This document contains no calculations or measurements, only machine-learned estimates of what each named method would give. Some random noise has been added.

Going by ML-estimated HSE06, the neutral complex binding energy for interstitial C and the Ba_Ge substitutional defect in adjacent positions in the SiGe lattice should be 1.54 eV.
[ML-estimated r2SCAN] The segregation energy (negative when the best interface site is more stable than a site inside the semiconductor) for an extra Zr atom between lattice sites at the buried interface of Cr (bcc)-covered SiGe(110) (remark: an idealized interface) is -2.08 eV.
Note that the ML-estimated r2SCAN interface segregation energy for an interstitial O atom at the junction of Zr3Ga2 and Si(001) (remark: an idealized interface) is -2.1 eV.
System: Ni substituting for Zn next to Br substituting for Se in zinc-blende ZnSe; functional: ML-estimated HSE06; binding energy (cost of moving the two defects far apart, all species neutral): about 1.07 eV.
ML-estimated HSE06 predicts the neutral-state binding energy for the nearest-neighbour pair of substitutional Ta on the Si site and a single Ni interstitial in Si (Fd-3m) to be 2.8 eV.
Within the ML-estimated r2SCAN+rVV10 approximation, the relaxed adhesion energy (work per area to split the interface, minimized over which surface keeps the impurity) for Cu(001) on rock salt-type ZrN(001) with 8.4 N atoms per square nanometre where the two meet (remark: this method has passed no lab check, and failed one on pairs that react) takes the value about 2.5 J/m2.
